Estimated by a model fitted to DFT

formula, method, remark, separation work [J/m^2]
Ce(111) on an YAlO3(100) (orthorhombic perovskite structure) substrate, ML-estimated r²SCAN+rVV10, this method failed a lab check: a work of adhesion's change between two substrates, 1.9